Compound, Space group, System, Method, Remark, Charge-state transition level (-1/0) under the CBM [eV]
ordered CuIn0.5Ga0.5TeSe, C2, Cu vacancy defect, ML-HSE, further charges may be stable, 0.99
DyPS4, I41/acd, C on S's site, ML-r2SCAN with HSE06 band edges, further charges may be stable; 4f levels left out, 1.66
Zn3P2S8, C2, P vacancy, ML-r2SCAN with HSE06 band edges, further charges may be stable, 1.69
Ca3Al3NbSi2O14, P321, Zn-on-Si substitution, ML-r2SCAN with HSE06 band edges, further charges may be stable, 4.17
beta-BeO, -, Cl-on-O substitution, ML-r2SCAN with HSE06 band edges, further charges may be stable, 1.42
MgGeN2, I-42d, Zn-on-Mg substitution, ML-HSE, further charges may be stable, 0.01
BaZr4(PO4)6, R-3, Cs-on-Ba substitution, ML-HSE, further charges may be stable, 5.34
Zn4P6ON12, I-43m, Li-on-Zn substitution, ML-r2SCAN with HSE06 band edges, further charges may be stable, 4.00
CuMgAlTe3, Cm, N-on-Te substitution, ML-r2SCAN+rVV10 with HSE06 band edges, further charges may be stable, 1.88
RbSrNbO4, P212121, O vacancy, ML-HSE, further charges may be stable, 0.44
SrMg3SiN4, I41/a, Al-on-Mg substitution, ML-r2SCAN with HSE06 band edges, further charges may be stable, 0.03
GaPO4, P3121, interstitial O, ML-DD-RSH-CAM, further charges may be stable, 3.66
Zn2Be11S12, C2, Li-on-Be substitution, ML-r2SCAN+rVV10 with HSE06 band edges, further charges may be stable, 2.56
Rb2InAsTe, Pbcm, interstitial As, ML-HSE, further charges may be stable, 0.63
ordered KZn0.5Cd0.5Sb, P4/nmm, Zn-on-K antisite defect, ML-r2SCAN+rVV10 with HSE06 band edges, further charges may be stable, 0.09
ZnWN2, P63/mmc, Nb-on-W substitution, ML-HSE, further charges may be stable, 0.99